ML-r2SCAN+D3 gives a-As0.54S0.46 (remark: a learned potential made the glass) a predicted band gap E_g excluding band-tail states of 1.84 eV. ML-r2SCAN+D3 gives a-As0.37Se0.3Ge0.18Te0.15 (remark: a learned potential made the glass) a predicted band gap E_g excluding band-tail states of 1.32 eV. ML-HSE06 predicts that amorphous lanthanum silicon scandium oxynitride (La0.41Si0.36Sc0.23O1.004N0.451) (remark: a learned potential made the glass) has a predicted electronic band gap taking tail states into account of 3.98 eV. ML-r²SCAN gives a-Si0.97Mg0.03Ox (remark: a learned potential made the glass) a predicted electronic band gap taking tail states into account of 5.08 eV. ML-r2SCAN+D3 predicts that a-As0.55Se0.35Ge0.1 (remark: a learned potential made the glass) has a predicted band gap E_g excluding band-tail states of 1.48 eV. ML-HSE06 gives a-Se0.56Si0.24Te0.2 (remark: a learned potential made the glass) a predicted band gap E_g excluding band-tail states of 2.23 eV. ML-HSE06 predicts that a-S0.76As0.17Ga0.07 (remark: a learned potential made the glass) has a predicted band gap E_g excluding band-tail states of 2.52 eV. ML-r2SCAN+D3 predicts that a-Se0.64Ge0.29Si0.07 (remark: a learned potential made the glass) has a predicted band gap E_g excluding band-tail states of 1.69 eV.